Predictions of a model fitted to DFT:

According to ML-r2SCAN, amorphous 52.7Ta2O5-47.3GeO2 (mol%) (remark: a learned potential made the glass) has a formation energy of -2.67 eV/atom.
At the ML-r²SCAN+D3 level, amorphous Si17As6Se77 (remark: a learned potential made the glass) shows a formation energy of -0.18 eV/atom.
At the ML-r2SCAN level, amorphous Al48Si39La13 oxynitride with 33% N (remark: a learned potential made the glass) shows a formation energy of -2.47 eV/atom.
At the ML-r2SCAN level, amorphous Sr0.69Si0.25Ta0.06O0.712N0.418 (remark: a learned potential made the glass) shows a formation energy of -2.29 eV/atom.